Rough figures, taken from calculations and perturbed at random.

The approximate HSE06 pair binding energy for neutral defects (energy cost of separating the pair) for the Sn_{Ga}–Zr_{Ga} pair in monoclinic gallium oxide is about -0.31 eV.
Q: What is the approximate HSE06 (2-/3-) charge transition level above the VBM for C on O's site next to Mg on Si's site in alpha-quartz SiO2 (P3221) (remark: C_O–Mg_Si(-3) may not be converged)? A: about 6.6 eV.
In the case of hydrogen in silver at 400 K, the segregation energy at the most favourable site from approximate r2SCAN is -0.26 eV.
The table lists the approximate r²SCAN+rVV10 with HSE06 band edges valence band offset Ev(bottom layer) − Ev(top layer) for InSe on PtSSe (remark: this method failed a lab check: barrier for holes) as about 0.5 eV.
As for As on N's site in wurtzite GaN (P63mc), the (+/0) charge transition level above the VBM with approximate HSE06 comes out at about 0.56 eV.
The approximate r²SCAN with HSE06 band edges number for the p-type barrier height of CrRu on ZrO2 (remark: a learned potential made the glass; doubtful) is about 3.88 eV.
In approximate r²SCAN (VASP, relaxed), the change in n-type Schottky barrier height associated with the selenium impurity occupying silicon site 1 in plane 1, surrounded by 4 Si, at an amorphous Ti0.33Si0.67 contact on silicon (sample 3) is -0.5 eV.
For the unrelaxed W_sep for Ta3Si on ZrO2 (remark: a learned potential made the glass), the approximate r2SCAN value is 3.25 J/m2.
Question: For the Be_{Ga}–S_{O} pair in monoclinic gallium oxide, what is the metastable (0/-) charge transition level below the CBM in approximate HSE06? Answer: about 2.94 eV.
Within approximate HSE06, the E_mig for 3D diffusion for Ge diffusing interstitially in zincblende cadmium telluride (charge state +2) comes to 1.11 eV.
We report the approximate r2SCAN migration barrier along [0 0 1] for Mg diffusing interstitially in α-quartz germanium dioxide (charge state +2) as about 0.33 eV.
Modelling a Σ3(111) grain boundary in Co with B in hole 1, in a 9-fold cell with approximate r²SCAN (VASP, mesh ang: 24), one finds that the segregation energy per point defect is -0.1 eV.
Property: energy of the interstitial configuration in the interior of the In0.5Ga0.5P layer, measured from the primary interface site; system: Cl as an interstitial at the interface of In0.5Al0.5P on In0.5Ga0.5P(001) (1.55×10¹⁴ per cm²); approximate HSE06 value: 0.16 eV.
The entry for Ru diffusing interstitially in bixbyite indium oxide (charge state +4, unpaired electrons: 2) (remark: The lowest form's or the saddle's largest moves, in the smaller cell and then in HSE06, add up to over 0.8 Å, so HSE06's value is less sure) records the approximate r2SCAN E_mig for 3D diffusion as 2.0 eV.
Next is the Se_{Si}–Se_{Si} pair in diamond cubic silicon (Fd-3m, no. 227), where approximate HSE06 puts the pair binding energy for neutral defects (energy cost of separating the pair) at about 1.86 eV.
Q: What is the approximate HSE06 energy to transfer the dopant from the Si0.75Ge0.25 interior to the interface for N in place of Ge or Si at the interface of Si on Si0.75Ge0.25(001) (1.66×10¹⁴ per cm²) (remark: another sort of site lies lower; the alloy is an ordered stand-in; a nearly equal site gives another shift)? A: -0.06 eV.
System: the Ge_{Zr}–O_{i} pair in monoclinic zirconia (P2_1/c, no. 14); functional: approximate HSE06; (+/0) charge transition level above the VBM: 1.38 eV.
For a system consisting of the Mg_{Al}–Zn_{Al} pair in wurtzite aluminum nitride (P6_3mc, no. 186), the approximate r2SCAN pair binding energy for Mg_{Al} (q = -1) + Zn_{Al} (q = 0) → (Mg_{Al}–Zn_{Al}) (q = -1) (energy cost of separating the pair) is 0.05 eV.
